Values estimated by a neural network for materials that may not exist (not calculations).

Cr4AlSi3 (chromium aluminum silicide) in Cmcm, #63 / ML-r2SCAN meta-GGA / E_form: -0.13 eV per atom
ordered Zr0.5Ti1.5TeO5 in Cmcm, #63 / ML-r2SCANh / E_form: -2.62 eV per atom
C13H14F3NO3 in P21, #4 / ML-r2SCAN+rVV10 / E_form: -0.42 eV per atom
V3Zn15Ni4S2 (vanadium zinc nickel sulfide) in Fd-3m, #227 / ML-rev-vdW-DF2 / E_form: -0.23 eV per atom